# Values estimated by a neural network for materials that may not exist (not calculations)

Calculations on CsMgCl3 (P63/mmc) (at 300 K) with ML-r2SCAN+rVV10 yield a median lifetime of heat-carrying phonons of 2.03 ps.
With ML-r2SCAN+rVV10, we obtain for YIn<sub>2</sub>Pr (P4/mmm) a reflectivity (633 nm) of 60.4 %.
With ML-r2SCAN+rVV10, we obtain for ordered Ba<sub>2</sub>Al<sub>0.5</sub>Ga<sub>0.5</sub> (P4/mmm) a daylight transmission at 10 nm thickness of 42.3 %.
With ML-r2SCAN shifted to the HSE06 gap, we obtain for Ba<sub>2</sub>PbTeO<sub>6</sub> (C2/m) a zero-frequency electronic birefringence Δn(0) of 0.0190.
Calculations on CoGe<sub>4</sub> (P3<sub>1</sub>21) with ML-DFT (r2SCAN) yield an imaginary part of the interband dielectric function at 1.25 eV of 34.4.
With ML-r2SCAN+rVV10, we obtain for AsBrCd2 (P2/m) a specific heat c<sub>v</sub> at 298 K of 0.253 kJ/(kg K).
With ML-DFT (r2SCAN), we obtain for Sc<sub>4</sub>Al<sub>3</sub>MoP<sub>2</sub>Pd<sub>10</sub> (R-3m) a cohesive energy including spin-orbit coupling of 4.89 eV atom⁻¹.
Calculations on Y<sub>11</sub>AgAl<sub>6</sub>B<sub>60</sub> (Pmm2) with ML-DFT (r2SCAN) yield a crystallographic density D<sub>x</sub> of 3.95 g/cm³.